# Approximate values from a learned model for real and hypothetical materials (not first-principles results)

* amorphous Si42Al31Y27 oxide: ML-r2SCAN with HSE06's shift (remark: a learned potential made the glass; this method failed a lab check) estimated Tauc band gap 6.37 eV
* Hf$_{26}$S$_{60}$Se$_{14}$ glass: ML-r2SCAN with HSE06's shift (remark: a learned potential made the glass; this method failed a lab check) estimated Tauc band gap 2.36 eV
* amorphous Sn77In14S9 oxide: ML-r2SCAN with HSE06's shift (remark: a learned potential made the glass; this method failed a lab check) estimated Tauc band gap 2.41 eV
* Hf$_{0.76}$B$_{0.24}$O$_x$N$_y$ glass (N/(N+O) = 0.28): ML-r2SCAN with HSE06's shift (remark: a learned potential made the glass; this method failed a lab check) estimated Tauc band gap 3.92 eV
* Hf$_{0.77}$Sr$_{0.23}$O$_x$N$_y$ glass (N/(N+O) = 0.51): ML-r2SCAN with HSE06's shift (remark: a learned potential made the glass; this method failed a lab check) estimated Tauc band gap 3.21 eV
* a-HfO2-ZrO2-ZnO-Lu2O3 (molar ratio 41.3:28.3:21.7:8.7): ML-r2SCAN with HSE06's shift (remark: a learned potential made the glass; this method failed a lab check) estimated Tauc band gap 5.12 eV
* As$_9$Sb$_{21}$Te$_{70}$ glass: ML-r2SCAN with HSE06's shift (remark: a learned potential made the glass; this method failed a lab check) estimated Tauc band gap 0.55 eV
* Si$_{0.69}$Mg$_{0.22}$La$_{0.09}$O$_{1.735}$ glass: ML-r2SCAN with HSE06's shift (remark: a learned potential made the glass; this method failed a lab check) estimated Tauc band gap 6.69 eV
* amorphous Ba66P24Al10 oxide: ML-r2SCAN with HSE06's shift (remark: a learned potential made the glass; this method failed a lab check) estimated Tauc band gap 5.03 eV
* amorphous Hf64Zr20Ba16 oxide: ML-r2SCAN with HSE06's shift (remark: a learned potential made the glass; this method failed a lab check) estimated Tauc band gap 5.40 eV
* amorphous Ti20Ag22Te58: ML-r2SCAN with HSE06's shift (remark: a learned potential made the glass; this method failed a lab check) estimated Tauc band gap 0.95 eV
* Ga$_{15}$Se$_{41}$W$_{44}$ glass: ML-r2SCAN with HSE06's shift (remark: a learned potential made the glass; this method failed a lab check) estimated Tauc band gap 1.97 eV